LaInO3/AgTaO3 on KTaO3(001) by an ML model of a dielectric-dependent hybrid with spin–orbit coupling (remark: this method failed a lab check) -> valence band discontinuity ΔEv (positive if higher in LaInO3) -0.39 eV
PbTiO3–CaHfxTi1−xO3 (x = 0.25) heterointerface on a (001) KNbO3 substrate by an ML model of a dielectric-dependent hybrid with spin–orbit coupling (remark: this method failed a lab check) -> valence band discontinuity ΔEv (positive if higher in PbTiO3) 1.23 eV
Ca0.5Pb0.5Zr0.75Ti0.25O3–PbHfO3 heterointerface on a (001) PbHf0.75Sn0.25O3 substrate by an ML model of a dielectric-dependent hybrid with spin–orbit coupling (remark: this method failed a lab check) -> valence band discontinuity ΔEv (positive if higher in Ca0.5Pb0.5Zr0.75Ti0.25O3) 0.19 eV
Ba0.5Sr0.5HfO3/AgNbO3 on Sr0.5Pb0.5ZrO3(001) by an ML model of a dielectric-dependent hybrid with spin–orbit coupling (remark: this method failed a lab check) -> valence band discontinuity ΔEv (positive if higher in Ba0.5Sr0.5HfO3) -1.15 eV
β-Al1.25In0.25Ga0.5O3–β-AlInxGa1−xO3 (x = 0.25) heterointerface on a (001) β-Ga2O3 substrate by an ML model of a dielectric-dependent hybrid with spin–orbit coupling (remark: this method failed a lab check) -> valence band discontinuity ΔEv (positive if higher in β-Al1.25In0.25Ga0.5O3) -0.08 eV
β-Al1.5In0.5O3/β-AlGaO3 on β-Sc0.25Al1.75O3(010) by an ML model of a dielectric-dependent hybrid with spin–orbit coupling (remark: this method failed a lab check) -> valence band discontinuity ΔEv (positive if higher in β-Al1.5In0.5O3) -0.15 eV
BaxPb1−xHfO3 (x = 0.5)–KxAg1−xNbO3 (x = 0.5) heterointerface on a (001) K0.5Na0.5Ta0.25Nb0.75O3 substrate by an ML model of a dielectric-dependent hybrid with spin–orbit coupling (remark: this method failed a lab check) -> valence band discontinuity ΔEv (positive if higher in Ba0.5Pb0.5HfO3) 0.29 eV
BaxSr1−xTiO3 (x = 0.5)–KTaxSb1−xO3 (x = 0.25) heterointerface on a (001) KNbO3 substrate by an ML model of a dielectric-dependent hybrid with spin–orbit coupling (remark: this method failed a lab check) -> valence band discontinuity ΔEv (positive if higher in Ba0.5Sr0.5TiO3) 0.76 eV